Within ML-DFT (r2SCAN), tetragonal MnRh5Al4 (P4/mmm) is found to have a modulus of rigidity of 114 GPa.
tetragonal Ba4Li2MnReO12 (I4/m) was studied in ML-r2SCAN+rVV10, where its modulus of rigidity equals 46.4 GPa.
rhombohedral CoPd3Cu (R3m) was studied in ML-DFT (r2SCAN), where its modulus of rigidity equals 62 GPa.
Within ML-r2SCAN+rVV10, In15GaN16 (I-43m) is found to have a modulus of rigidity of 57 GPa.
Within ML-DFT (r2SCAN), cubic Zr4C3 (Pm-3m) is found to have a modulus of rigidity of 131 GPa.
HfNiAl3 (Pmmm) was studied in ML-DFT (r2SCAN), where its modulus of rigidity equals 85 GPa.
tetragonal KGd3ZnHfO8 (P-421m) was studied in ML-DFT (r2SCAN), where its modulus of rigidity equals 50 GPa.
orthorhombic LuBi3O6 (Fmm2) was studied in ML-DFT (r2SCAN), where its modulus of rigidity equals 31.8 GPa.
Within ML-DFT (r2SCAN), orthorhombic Rh5Al3 (Pbam) is found to have a modulus of rigidity of 94 GPa.
Within ML-DFT (r2SCAN), triclinic Mg3Ni3ClO5F (P-1) is found to have a modulus of rigidity of 64 GPa.
orthorhombic Ba2OS (Pnma) was studied in ML-r2SCAN+rVV10, where its modulus of rigidity equals 20.6 GPa.
Rb2CsAsI6 (Fm-3m) was studied in ML-r2SCAN+rVV10, where its modulus of rigidity equals 5.7 GPa.
Within ML-DFT (r2SCAN), Ta6CrIn (I4/mmm) is found to have a modulus of rigidity of 68 GPa.
Within ML-DFT (r2SCAN), trigonal Li3Ni4Ge2 (P-3m1) is found to have a modulus of rigidity of 54 GPa.
Within ML-r2SCAN+rVV10, orthorhombic ScCeTe3 (Pnma) is found to have a modulus of rigidity of 26.6 GPa.
LaYO3 (P21/c) was studied in ML-DFT (r2SCAN), where its modulus of rigidity equals 55 GPa.